Estimates only: a machine-learned model predicted what each named method would give, and no value below is a calculation or measurement. Some random noise has been added.

The ML-estimated r2SCAN+rVV10 data give the interfacial work of separation for NiAl(110) on rutile-type MgF2(110) with N at an areal density of 10.1 nm^-2 between them (remark: this method failed a lab check: a work of adhesion's change between two substrates) as about 0.5 J/m2.
The film-substrate work of separation (including relaxation, with the impurity remaining on the surface where it is more stable) for an overlayer of V(110) on V-ended 211 MAX-type V2AlC(0001) with O at a coverage of 1/3 ML at the buried interface (remark: not checked against measurements), according to ML-estimated r2SCAN, is 4.3 J/m².
We report the ML-estimated r2SCAN work of separation (relaxed separated slabs minus the joined interface, per unit area, with the impurity on its preferred side) for In(101) on TaN(10-10) (tungsten carbide structure) with 7.1 atoms/nm² of O where the two meet (remark: not checked against measurements) as 0.8 J/m2.
For reference, the ML-estimated r2SCAN work of separation for Cr(110) on TaN-ended TaN(11-21) (ε-TaN structure) with 4.3 atoms/nm² of B where the two meet (remark: not checked against measurements) is 3.7 J/m2.
For a film of Rh(111) on olivine-type BeAl2O4(100) with 6.2e14 atoms/cm² of B at the interface (remark: not checked against measurements), we find the ML-estimated r2SCAN work of separation (relaxed separated slabs minus the joined interface, per unit area, with the impurity on its preferred side) to be about 2.05 J/m².
Turning to ruthenium diboride-type OsB2(110) coated with Ir(111), with H impurities at 9.0e14 cm⁻² at the boundary (remark: this method has passed no lab check, and failed one on pairs that react), the ML-estimated r2SCAN+rVV10 relaxed work of separation (impurity left on the energetically preferred surface) amounts to 2.0 J/m2.
When TiN(001)/B-ended aluminium diboride-type MgB2(0001) with Ti at 4.1 atoms per nm² between film and substrate (remark: this method has passed no lab check, and failed one on pairs that react) is treated with ML-estimated r2SCAN+rVV10, the relaxed separation work is 1.6 J/m2.
Here the work of separation (relaxed, with the impurity staying on whichever surface gives the lower energy) for Cd(0001) on CaO(110) (rock salt structure) with S at 5.3 atoms per nm² where the two meet (remark: this method failed a lab check: a work of adhesion's change between two substrates) is given by ML-estimated r2SCAN+rVV10 as about 1.3 J/m².
In this work, the work of separation after relaxation for Ag(001)/Ru-ended RuSi(111) (caesium chloride structure) with 6.0e14 B atoms per square centimetre between film and substrate (remark: this method has passed no lab check, and failed one on pairs that react) at the ML-estimated r2SCAN+rVV10 level is about 2.46 J/m².
In ML-estimated r2SCAN+rVV10, the separation energy per unit area (after relaxation, impurity kept on the side that minimizes the energy) associated with Co(0001) on Ti-ended tetragonal perovskite-type PbTiO3(100) with Cr at a dose of 6.1e14 cm^-2 trapped beneath the film (remark: this method failed a lab check: a work of adhesion's change between two substrates) is 2.03 J/m2.
Going by ML-estimated r2SCAN+rVV10, the relaxed separation work for the Sn(100)/lithium niobate-type LiNbO3(11-20) interface after the addition of an amount of F equivalent to 0.75 ML (remark: this method failed a lab check: a work of adhesion's change between two substrates) should be about 1.27 J/m2.
Applied to Ga(010) in contact with fluorite-type NiSi2(110) across an interface containing 5.9e14 O atoms per square centimetre (remark: this method has passed no lab check, and failed one on pairs that react), ML-estimated r2SCAN+rVV10 gives the relaxed interfacial work of separation as about 1.4 J/m².
For Y(0001) bonded to polar orthorhombic hafnia-type HfO2(210) with an amount of Cl equivalent to 1.30 ML in between (remark: not checked against measurements), we find the ML-estimated r2SCAN relaxed film-substrate work of separation to be 1.4 J/m2.
Question: For Cr(110) in contact with Zr-ended orthorhombic perovskite-type SrZrO3(101) across an interface containing O at 10.4 atoms per nm² (remark: this method failed a lab check: a work of adhesion's change between two substrates), what is the relaxed work of separation in ML-estimated r2SCAN+rVV10? Answer: 1.1 J/m2.
[ML-estimated r2SCAN+rVV10] The work of separation after relaxation for Na(110) deposited over 5.2 atoms of P per square nanometre on TaN(001) (rock salt structure) (remark: this method has passed no lab check, and failed one on pairs that react) is about 1.1 J/m².
The entry for Ta(110)/N-ended Ta2N(-12-11) (ε-Fe2N structure) with 2.9e14 S atoms per square centimetre between film and substrate (remark: not checked against measurements) records the ML-estimated r2SCAN work of separation as 2.8 J/m2.
